Machine-learning estimates, not calculations

According to ML-predicted HSE06, selenium at a germanium site next to tellurium in place of one germanium atom in diamond-cubic Ge has a binding energy in the neutral charge state of 0.42 eV.
According to ML-HSE06, Ga at a site normally held by In immediately neighbouring Lu substituting for In in bixbyite In2O3 (Ia-3) has a binding energy, neutral complex from neutral partners of 0.02 eV.
According to ML-predicted HSE06, Mg occupying one C site next to Te occupying one C site in diamond (C) has a binding energy for Mg_C(-2) + Te_C(+1) → Mg_C–Te_C(-1) of 3.99 eV.
At the ML-HSE06 level, a complex of substitutional Ga on the Sn sublattice and P replacing an O atom in rutile SnO2 (P42/mnm) shows a fixed-charge binding energy for Ga_Sn(-1) + P_O(+1) → Ga_Sn–P_O(0) of 1.23 eV.
According to ML-estimated HSE06, the C_O-Re_Zn pair in wurtzite ZnO (P63mc) has a binding energy of the neutral pair of 2.26 eV.
According to estimated HSE06, the nearest-neighbour configuration of one Zn atom in place of a host Al atom and the As-on-N substitution in wurtzite AlN has a binding energy, neutral complex from neutral partners of 1.63 eV.
According to ML-HSE06, a potassium interstitial beside nitrogen in place of one oxygen atom in hexagonal La2O3 has a pair binding energy at total charge +3 of -0.15 eV.
At the surrogate HSE06 level, a complex of the O interstitial and the Br_O substitutional defect at nearest-neighbour separation in α-quartz SiO2 (P3221) shows a reaction energy gain for Br_O(+1) + O_i(-2) → Br_O–O_i(-1) of 3.91 eV.
According to ML-estimated DFT-HSE06, a defect pair of the vanadium interstitial and the vanadium interstitial in β-silicon nitride (#176) has a binding energy ((vanadium_i–vanadium_i)[2+] from vanadium_i[+] + vanadium_i[+], energy cost of separating the pair) of 0.56 eV.
At the surrogate HSE06 level, a B dopant on a Mo site paired with a vanadium interstitial in 2H-moly disulfide (P6_3/mmc) shows an association energy (B_Mo′′ + vanadium_i• -> (B_Mo–vanadium_i)′, > 0 is attractive) of 2.79 eV.
At the estimated HSE06 level, one Cu atom in an interstitial position and B substituting for Hf on neighbouring sites in m-HfO2 shows a binding energy associated with B_Hf(-1) + Cu_i(+1) → B_Hf–Cu_i(0) of 1.7 eV.
At the surrogate HSE06 level, the Ga_Zr-Se_O pair in HfZrO4 (Pc) (an ordered alloy) shows a binding energy of the complex formed via Ga_Zr(-1) + Se_O(+2) → Ga_Zr–Se_O(+1) of 1.6 eV.
According to ML-HSE06, an O_i interstitial beside a Br atom occupying a N site in alpha-GaN has an association energy for Br_N(+2) + O_i(-2) → Br_N–O_i(0) of 2.38 eV.
At the ML-estimated HSE06 level, tantalum on the silicon site paired with interstitial iron in silicon shows a binding energy of the +1 complex of 0.34 eV.
At the surrogate HSE06 level, the As_Si-F_C complex in zinc-blende SiC shows a neutral binding energy of 1.43 eV.
At the ML-estimated HSE06 level, the nearest-neighbour configuration of Na on the Ga sublattice and the B-on-Ga substitution in β-Ga2O3 shows a binding energy (positive if they attract) (B_Ga(+1) + Na_Ga(+1) → B_Ga–Na_Ga(+2)) of 0.87 eV.